Estimates from a network trained on simulations for known or invented materials (not simulated directly).

RbBSe₃ (P2₁/c), interstitial lithium (Liᵢ) | ML-DD-RSH-CAM (remark: further charges may be stable) | transition level above valence band (+1/0): 2.39 eV
CaLaNbVO6 (Pc) | ML-HSE06 hybrid DFT | estimated band gap: 1.74 eV
C₁₅H₁₈InOP (P2₁) | ML-HSE06 hybrid DFT | estimated band gap: 4.26 eV
CsHgScSe₃ (cesium mercury scandium selenide) (Cmcm) | ML-HSE06 hybrid DFT | estimated band gap: 2.24 eV
amorphous Si77Zr12Li11 oxide | ML-r2SCAN+rVV10 (remark: a learned potential made the glass) | density: 2.57 g/cm³
Co(0001) on MoC(10−10) (tungsten carbide structure) | ML-r2SCAN+rVV10 (remark: this method failed a lab check) | work of separation: 4.81 J/m²
Y₃GeSi (Cmmm), (210) facet | ML-r2SCAN meta-GGA | work function: 3.41 eV
BiInS2 (P21/m) | ML-r2SCAN, quasi-harmonic to first order | mean linear thermal expansion at 300 K by r2SCAN: 12.3 10⁻⁶/K
Sc₂Te₃ (scandium sesquitelluride) (P1̄) | ML-r2SCAN meta-GGA | electronic permittivity: 11.5
RuAlSbO₆ (P4₂nm) | ML-r2SCAN and HSE06 | electronic permittivity: 4.83
Pd(001)/rock salt-type NaCl(110) interface | ML-r2SCAN+rVV10 (remark: this method failed a lab check) | work of separation: 0.75 J/m²
Cu2SiTe2Se (Cmc21), Cu vacancy | ML-r2SCAN+rVV10 with HSE06 band edges (remark: further charges may be stable) | transition level above valence band (+1/0): 0.01 eV
LuSi on top of GaN(0001) | ML-r2SCAN meta-GGA | interface energy: 0.12 J/m²
Ga₆Te₅Se (I4₁/a) | ML-r2SCAN+rVV10 | estimated band gap: 0.40 eV
AlSr₃SbO₇ (I4mm) | ML-HSE06 hybrid DFT | estimated band gap: 3.14 eV
Ru (ruthenium metal) (P6₃/mmc), sulfur dissolved at low concentration | ML-r2SCAN meta-GGA | heat of solution from its element: 1.65 eV